# ML estimates for known or invented materials (not first-principles results)

ZrMo₂(100)/TmOI(001) interface, fit 2 by ML-r2SCAN+rVV10 (remark: this method failed a lab check) → work of interfacial separation 0.63 J/m^2
I-42d AgInS2(110) on Fm-3m HfO2(111) by ML-r2SCAN+rVV10 (remark: this method failed a lab check) → work of interfacial separation 0.67 J/m^2
V₃S(110)/hexagonal C(0001) interface by ML-r2SCAN+rVV10 (remark: this method failed a lab check) → work of interfacial separation 0.77 J/m^2
MgO(100)/ZnCr₂O₄(110) interface by ML-r2SCAN+rVV10 (remark: this method failed a lab check) → work of interfacial separation 1.07 J/m^2
Pm-3m Sr3SnO(110) on P21/c Ba2TiO4(10-1) by ML-r2SCAN+rVV10 (remark: this method failed a lab check) → work of interfacial separation 0.90 J/m^2
PtGe(001)/Hf₂S(0001) interface by ML-r2SCAN+rVV10 (remark: this method failed a lab check) → work of interfacial separation 3.90 J/m^2
δ-NbN(100)/CuInSe₂(110) interface by ML-r2SCAN+rVV10 (remark: this method failed a lab check) → work of interfacial separation 1.08 J/m^2
Bi₂O₂Se(101)/PoO₂(111) interface by ML-r2SCAN+rVV10 (remark: this method failed a lab check) → work of interfacial separation 0.55 J/m^2
AlB2-type YSi₂(10-10)/Bi₃Se₄(0001) interface by ML-r2SCAN+rVV10 (remark: this method failed a lab check) → work of interfacial separation 0.61 J/m^2
Ti₅Al₂C₃(0001)/LaScO₃(100) interface by ML-r2SCAN+rVV10 (remark: this method failed a lab check) → work of interfacial separation 2.43 J/m^2
BaGeO₃(001)/Sr₄As₂O(001) interface by ML-r2SCAN+rVV10 (remark: this method failed a lab check) → work of interfacial separation 0.76 J/m^2
Sb₂Te(0001)/Pt₂Si₃(0001) interface by ML-r2SCAN+rVV10 (remark: this method failed a lab check) → work of interfacial separation 1.12 J/m^2